Q: What does ML-r2SCAN meta-GGA give for NiCoRh6 intermetallic (#123)?
A: The interband ε2 (1 eV) is 69.

Q: What does ML-r2SCAN meta-GGA give for CaZn5Ti2 intermetallic (#75)?
A: The sunlight absorbed by an opaque piece is 41.6 %.

Q: What does ML-r2SCAN+rVV10 and r2SCAN give for potassium sodium sulfide (KNaS) (#62)?
A: The total infrared intensity is 560 km/mol.

Task: estimate the ML-r2SCAN+rVV10 result for sodium silver thorium bromide (NaAgThBr6) (#102).
Answer: cohesive energy with spin-orbit coupling 3.58 eV/atom

Q: What does ML-r2SCAN meta-GGA give for FeCo4Ni3 intermetallic (#166)?
A: The Poisson ratio is 0.310.

Q: What does ML-r2SCAN+rVV10 give for the TiB (210)–Cu3Au (111) interface?
A: The spacing is 1.70 Å.

Task: estimate the ML-r2SCAN+rVV10 result for the Zr-ended Zr2SnC (0001)–Au (111) interface (remark: this method failed a lab check).
Answer: contact angle 0 degrees

Q: What does ML-r2SCAN+rVV10 give for lanthanum yttrium scandium oxide (La2YScO) (#6)?
A: The mean interband ε2 from 800 to 2500 nm is 40.7.

Q: What does ML-r2SCAN meta-GGA give for GeNb2O6 (#9)?
A: The Debye temperature of the mean phonon frequency is 688 K.

Task: estimate the ML-PBE0 result for Cs2Er2W2GeO12 (P212121) (remark: 4f levels left out).
Answer: predicted least direct gap 5.81 eV

Task: estimate the ML-r2SCAN+rVV10 result for SrGaSbS (#160).
Answer: hole mass (in the ab plane) 0.221 m_e

Q: What does ML-r2SCAN+U give for yttrium iron tungsten oxide (YFeWO6) (#163)?
A: The predicted band gap with spin-orbit coupling is 2.68 eV.

Q: What does ML-r2SCAN meta-GGA give for Fe3Hg3Pd4PtAu (Fd-3m)?
A: The mean field temperature is 484 K.

Task: estimate the ML-r2SCAN+U result for CUBICON-type Na3VP3O9N.
Answer: electron density of states mass 18.5 m_e

Task: estimate the ML-r2SCAN+rVV10 result for Ba3Al4Zn2Si23N38 (#7).
Answer: Young's modulus 293 GPa

Task: estimate the ML-r2SCAN+U result for lanthanum lead iridium oxide (La4Pb2IrO12) (#148).
Answer: magnetisation 0.026 T